Surrogate-model predictions

With ML-r²SCAN+rVV10, we obtain for P6/mmm CoSn(10-10) on Fm-3m NbN(100) a work of separation of 2.14 J/m².
With ML-r²SCAN+rVV10, we obtain for Ta₂Se(001) (P4/nmm) on top of Cu₃Sn(001) (Pmmn) a work of separation of 0.58 J/m².
Calculations on SrTiO₃(110) (Pm3̄m) on top of Bi₂Te₃(0001) (R3̄m) with ML-r²SCAN+rVV10 yield a work of separation of 0.28 J/m².
With ML-r²SCAN+rVV10, we obtain for Ti₂GaC(0001) (P6₃/mmc) on top of YAlO₃(110) (Pnma) (remark: this method failed a lab check: work of separation) a work of separation of 2.52 J/m².
Calculations on ThTe(110) (Pm3̄m) on top of Nb₂AlC(101̄0) (P6₃/mmc) with ML-r²SCAN+rVV10 yield a work of separation of 1.88 J/m².
With ML-r²SCAN+rVV10, we obtain for CsS(011) (Immm) on top of HfZrO₄(102̄) (P2₁) [ferroelectric hafnia (210)] a work of separation of 1.01 J/m².
With ML-r²SCAN+rVV10, we obtain for V₂AlC(101̄0) (P6₃/mmc) on top of IrO₂(100) (P4₂/mnm) a work of separation of 3.17 J/m².
Calculations on Rh(111) (Fm3̄m) on top of TaNi₃(001) (Pmmn) with ML-r²SCAN+rVV10 yield a work of separation of 4.8 J/m².
With ML-r²SCAN+rVV10, we obtain for Cu₂CdSiS₄(010) (Pmn2₁) on top of Ca₄P₂O(110) (I4/mmm) a work of separation of 0.57 J/m².
Calculations on P63mc GaN(10-10) on Pnma Ca2SiO4(110) with ML-r²SCAN+rVV10 yield a work of separation of 1 J/m².
With ML-r²SCAN+rVV10, we obtain for LaRh₂(111) (Fd3̄m) on top of CoSi₂(110) (Fm3̄m) a work of separation of 3.11 J/m².
Calculations on I41/amd Sn(101) on Pna21 ZnCl2(100) with ML-r²SCAN+rVV10 (remark: this method failed a lab check: work of separation) yield a work of separation of 0.5 J/m².
Calculations on P63/mmc SrAgP(10-10) on Fdd2 Ba3P4(110) with ML-r²SCAN+rVV10 yield a work of separation of 0.76 J/m².
Calculations on KCuO₂(110) (Cmcm) on top of MgSiAs₂(100) (I4̄2d) with ML-r²SCAN+rVV10 yield a work of separation of 1.23 J/m².
With ML-r²SCAN+rVV10, we obtain for InP(110) (F4̄3m) on top of BeSe(110) (F4̄3m) a work of separation of 0.29 J/m².
With ML-r²SCAN+rVV10, we obtain for BaNb₄O₆(001) (P4/mmm) on top of Se(101̄0) (P3₁21) (remark: this method failed a lab check: work of separation) a work of separation of 0.89 J/m².
Calculations on P6/mmm LaGa2(10-12) on Pm-3m YB6(110) with ML-r²SCAN+rVV10 yield a work of separation of 2.69 J/m².
With ML-r²SCAN+rVV10, we obtain for a Ca(001) coating on Sr-terminated SrHfO₃(101) (remark: this method failed a lab check: a work of adhesion's change between two substrates) a work of separation of 0.66 J/m².
With ML-r²SCAN+rVV10, we obtain for AgInO₂(011̄2) (R3̄m) on top of AcCl₃(101̄0) (P6₃/m) a work of separation of 0.53 J/m².
Calculations on Nb₃Se₄(101̄0) (P6₃/m) on top of NiSi(001) (Pnma) with ML-r²SCAN+rVV10 yield a work of separation of 1.9 J/m².
With ML-r²SCAN+rVV10, we obtain for TaP(001) (I4₁md) on top of InGaP₂(100) (P4̄m2) [zincblende (110)] (remark: this method failed a lab check: work of separation) a work of separation of 3.18 J/m².
With ML-r²SCAN+rVV10, we obtain for La(100) (Fm3̄m) on top of BaSe(100) (Fm3̄m) (remark: this method failed a lab check: work of separation) a work of separation of 0.75 J/m².
With ML-r²SCAN+rVV10, we obtain for LuRh₂(100) (Fd3̄m) on top of LaAlO₃(011̄2) (R3̄c) (remark: this method failed a lab check: work of separation) a work of separation of 2.9 J/m².
Calculations on La₂Sn₂O₇(100) (Fd3̄m) on top of AlP(100) (F4̄3m) with ML-r²SCAN+rVV10 yield a work of separation of 4.07 J/m².